# Output of a DFT surrogate

crystal & theory & remark & result \\
\hline
amorphous Al34Mo29Ir25Hf12 oxide & ML-r2SCAN+rVV10 & a learned potential made the glass & elastic modulus (E) 84 GPa \\
amorphous Ti-B-Zn-O (cation ratio Ti:B:Zn = 48:44:8) & ML-r2SCAN with HSE06's shift & a learned potential made the glass; this method failed a lab check & estimated Tauc gap 4.21 eV \\